Estimated by a model fitted to DFT

P4/mmm BaNb7O9(001) deposited on P3121 BaZnO2(01-12) by ML-r2SCAN+rVV10 (remark: this method failed a lab check: work of separation) => W_sep 1.5 J m-2
Pnma ZrPtGe(001) deposited on P4/nmm BiOBr(001) by ML-r2SCAN+rVV10 (remark: this method failed a lab check: work of separation) => W_sep 0.6 J m-2
Pm-3m RuAl(110) deposited on R-3m Bi2Te3(0001) by ML-r2SCAN+rVV10 (remark: this method failed a lab check: work of separation) => W_sep 1.4 J m-2
Pm-3m PrMg(111) deposited on Fm-3m Cu(111) by ML-r2SCAN+rVV10 => W_sep 2.3 J m-2
R-3c CaCO3(10-11) deposited on Pbcn CaNb2O6(100) by ML-r2SCAN+rVV10 => W_sep 1.2 J m-2
Mg(0001) bonded to CrB-type YSi(111) by ML-r2SCAN+rVV10 (remark: this method has passed no lab check, and failed one on pairs that react) => W_sep 1.4 J m-2
P-62m Pt2Ge(11-21) deposited on Fd-3m C(100) by ML-r2SCAN+rVV10 (remark: this method failed a lab check: work of separation) => W_sep 5.1 J m-2
Fm-3m NiSi2(110) deposited on I-43d Bi4Si3O12(110) by ML-r2SCAN+rVV10 (remark: this method failed a lab check: work of separation) => W_sep 0.8 J m-2
I-42d SiO2(101) deposited on P312 SrGeTeO6(0001) by ML-r2SCAN+rVV10 => W_sep 1 J m-2
Cmcm SrSn(001) deposited on P212121 BeO2H2(001) by ML-r2SCAN+rVV10 (remark: this method failed a lab check: work of separation) => W_sep 0.5 J m-2
R3m Sb2TeSe2(0001) deposited on C2/m Gd3BiO3(20-1) by ML-r2SCAN+rVV10 => W_sep 1.2 J m-2
P-4m2 Si3Ge(112) [diamond structure (110)] deposited on Pnma CaSnO3(100) by ML-r2SCAN+rVV10 => W_sep 2.5 J m-2
Cmcm NbB(010) deposited on P3121 GeO2(10-11) by ML-r2SCAN+rVV10 (remark: this method failed a lab check: work of separation) => W_sep 3.4 J m-2
Pm-3m SrHg(100) deposited on Fm-3m Au(110) by ML-r2SCAN+rVV10 => W_sep 2.6 J m-2
P63/mmc Cd(10-11) on R-3m NaInS2(10-11) by ML-r2SCAN+rVV10 (remark: this method failed a lab check: work of separation) => W_sep 0.5 J m-2
Im-3m Fe(100) deposited on P4/mbm V3B2(110) by ML-r2SCAN+rVV10 => W_sep 5.4 J m-2